Surrogate-model predictions

ML-predicted HSE06 hybrid DFT gives F_{i}–In_{Ge} in zinc-blende Si0.5Ge0.5 (alloy with ordered site occupancy) an association energy for p-type limit, EF = Ev (positive = bound) of 0.57 eV.
ML-estimated HSE06 hybrid DFT predicts that Na_{i}–C_{i} in corundum (alumina) has an association energy for EF = Ev + Eg/2 (positive = bound) of 0.53 eV.
ML-HSE06 hybrid DFT gives Na_{Mg}–C_{Mg} in magnesium oxide (MgO) an association energy for (C_{Mg}-Na_{Mg}) (q = -2) from C_{Mg} (q = -1) + Na_{Mg} (q = -1) (positive = bound) of 0 eV.
ML-predicted HSE06 hybrid DFT gives Re_{Mo}–In_{Mo} in molybdenite (molybdenum disulfide) [P63/mmc, hexagonal] an association energy for (In_{Mo}-Re_{Mo}) (q = 0) from In_{Mo} (q = -1) + Re_{Mo} (q = +1) (positive = bound) of 0.43 eV.
surrogate HSE06 hybrid DFT gives Fe_{i}–Cl_{i} in silicon (Si) an association energy for (Cl_{i}-Fe_{i}) (q = 0) from Cl_{i} (q = 0) + Fe_{i} (q = 0) (positive = bound) of 0.7 eV.
surrogate HSE06 hybrid DFT predicts that a vanadium interstitial defect paired with a Ti dopant on a Hf site in monoclinic hafnium oxide [P21/c, monoclinic] has an association energy for (Ti_{Hf}-vanadium_{i}) (q = +3) from Ti_{Hf} (q = 0) + vanadium_{i} (q = +3) (positive = bound) of 0.49 eV.
ML-estimated HSE06 hybrid DFT predicts that Al on Ca's site next to Cl on F's site in CaF2 [Fm-3m] has an association energy for n-type limit, EF = Ec (positive = bound) of 1.05 eV.
surrogate HSE06 hybrid DFT predicts that C on Hf's site next to Na on Hf's site in HfSiO4 [I41/amd] has an association energy for EF = Ev + Eg/2 (positive = bound) of 0.83 eV.
ML-HSE06 hybrid DFT predicts that P_{Ga}–Cu_{Ga} in gallium arsenide (GaAs) has an association energy for neutral defects (positive = bound) of 2.3 eV.
surrogate HSE06 hybrid DFT gives Zn_{In}–P_{Ga} in CuAu-type In0.5Ga0.5As (alloy with ordered site occupancy) an association energy for (P_{Ga}-Zn_{In}) (q = +1) from P_{Ga} (q = +2) + Zn_{In} (q = -1) (positive = bound) of 0.52 eV.
ML-predicted HSE06 hybrid DFT gives Ta_{Hf}–Sb_{Zr} in ordered Hf0.5Zr0.5O2 [Pc, monoclinic] (alloy with ordered site occupancy) an association energy for (Sb_{Zr}-Ta_{Hf}) (q = 0) from Sb_{Zr} (q = -1) + Ta_{Hf} (q = +1) (positive = bound) of 0.32 eV.
ML-predicted HSE06 hybrid DFT predicts that Li on Si's site next to interstitial Cr in β-Si3N4 [P63/m] has an association energy for (Li_{Si}-Cr_{i}) (q = -2) from Li_{Si} (q = -3) + Cr_{i} (q = +1) (positive = bound) of 3.1 eV.
ML-estimated HSE06 hybrid DFT gives N_{i}–C_{i} in aluminum nitride (AlN) an association energy for (C_{i}-N_{i}) (q = +3) from C_{i} (q = +2) + N_{i} (q = +1) (positive = bound) of 1.69 eV.
ML-predicted HSE06 hybrid DFT gives a vanadium interstitial defect paired with a Ba dopant on a Ce site in ceria (CeO2) [Fm-3m, cubic] an association energy for (Ba_{Ce}-vanadium_{i}) (q = +3) from Ba_{Ce} (q = -1) + vanadium_{i} (q = +4) (positive = bound) of 1.03 eV.
surrogate HSE06 hybrid DFT gives Na on Ga's site next to Zn on Ga's site in wurtzite GaN [P63mc] an association energy for (Na_{Ga}-Zn_{Ga}) (q = -2) from Na_{Ga} (q = -1) + Zn_{Ga} (q = -1) (positive = bound) of -0.09 eV.
surrogate HSE06 hybrid DFT predicts that a vacancy of O next to interstitial Cl in wurtzite ZnO [P63mc] has an association energy for (V_{O}-Cl_{i}) (q = +3) from V_{O} (q = +2) + Cl_{i} (q = +1) (positive = bound) of -0.63 eV.